Task: estimate the ML-r²SCAN+rVV10 with HSE06 band edges result for Cu(001) on TiO2(001) (anatase structure).
Answer: electron Schottky barrier 0.16 eV

Task: estimate the ML-r²SCAN+rVV10 with HSE06 band edges result for Ir(001) in contact with YTaO₄(−111).
Answer: electron Schottky barrier 2.42 eV

Task: estimate the ML-r²SCAN+rVV10 with HSE06 band edges result for Au(001) in contact with Mg₂SiO₄(100).
Answer: electron Schottky barrier 4.21 eV

Task: estimate the ML-r²SCAN+rVV10 with HSE06 band edges result for Fe(110) in contact with Zr-terminated CaZrO₃(010).
Answer: electron Schottky barrier 2.04 eV

Q: What does ML-r²SCAN+rVV10 with HSE06 band edges give for CuPd(110) in contact with 4H-structured SiC(11−20)?
A: The electron Schottky barrier is 1.68 eV.

Task: estimate the ML-r²SCAN+rVV10 with HSE06 band edges result for Co(0001) in contact with Li₂CO₃(001).
Answer: electron Schottky barrier 4.28 eV

Q: What does ML-r²SCAN+rVV10 with HSE06 band edges give for CuZn(110) in contact with LaAlO₃(10−10)?
A: The electron Schottky barrier is 1.87 eV.

Q: What does ML-r²SCAN+rVV10 with HSE06 band edges give for Bi(0001) on ZrO2(210) (polar orthorhombic hafnia structure)?
A: The electron Schottky barrier is 2.22 eV.